Estimates for ideal, clean interfaces

Formula, Theory, Remark, Work of separation [J/m²]
rock-salt LiH (100) on orthorhombic SrZrO3 (001), ML-estimated r2SCAN+rVV10, -, 0.71
Cd (0001)/TaC (110), ML-estimated r2SCAN+rVV10, "this method has passed no lab check, and failed one on pairs that react", 2.28
Cmcm YGe(010) on P63/mmc V2AlC(0001), ML-estimated r2SCAN+rVV10, -, 3.65
TiSi2 (021) [Cmcm] on tetragonal WSi2 (101), ML-estimated r2SCAN+rVV10, -, 2.76
vacancy-ordered double perovskite Cs2ZrCl6 (111) on rhombohedral Ge4As2Te7 (0001), ML-estimated r2SCAN+rVV10, -, 0.23
Fd-3m La2Hf2O7(110) on Pnma YFeO3(001), ML-estimated r2SCAN+rVV10, -, 1.28
monoclinic NdS2 (100) on zinc-blende AlSb (100), ML-estimated r2SCAN+rVV10, -, 0.68
P63/mmc AuSn(10-10) on R-3 Mo3Te4(11-20), ML-estimated r2SCAN+rVV10, -, 0.76
hexagonal Pt2Si3 (0001) on cubic BaSe (100), ML-estimated r2SCAN+rVV10, this method failed a lab check: work of separation, 1.05
tetragonal WB (001) on WC-type ZrTe (11-20), ML-estimated r2SCAN+rVV10, -, 2.47
tetragonal FePt (101) on D03 LaMg3 (111), ML-estimated r2SCAN+rVV10, -, 3.1
palmierite-type Sr3V2O8 (0001) on trigonal SnS2 (0001), ML-estimated r2SCAN+rVV10, -, 0.3
α-MoGe2 (100) on cubic CeO2 (111), ML-estimated r2SCAN+rVV10, this method failed a lab check: work of separation, 1.16
Pm-3m FeNi3(110) on Fm-3m PbS(100), ML-estimated r2SCAN+rVV10, this method failed a lab check: work of separation, 2.11
rhombohedral MoB2 (10-14) on bcc K (100), ML-estimated r2SCAN+rVV10, -, 1.2
hexagonal Hf5Si3 (10-10) on orthorhombic CoGe2 (201), ML-estimated r2SCAN+rVV10, -, 3.7
hexagonal AuSn (0001) on cubic InP (111)A, ML-estimated r2SCAN+rVV10, this method failed a lab check: work of separation, 1.77
cubic Nb3Pt (110) on η′-Cu6Sn5 (100), ML-estimated r2SCAN+rVV10, -, 3.53
L10 NbIr (110) on β-Lu2Si2O7 (110), ML-estimated r2SCAN+rVV10, this method failed a lab check: work of separation, 1.84
hexagonal Pr (0001) on rhombohedral RbPrSe2 (0001), ML-estimated r2SCAN+rVV10, this method failed a lab check: work of separation, 0.32
rhombohedral Bi3Se4 (0001) on cubic Fe (110), ML-estimated r2SCAN+rVV10, -, 2.38
orthorhombic PtSi (100) on cubic CaSe (100), ML-estimated r2SCAN+rVV10, this method failed a lab check: work of separation, 0.9
CrB-type NiB (010) on NiAs-type RhTe (10-10), ML-estimated r2SCAN+rVV10, -, 1.21
C15 YNi2 (111) on cubic ScPd3 (111), ML-estimated r2SCAN+rVV10, -, 3.28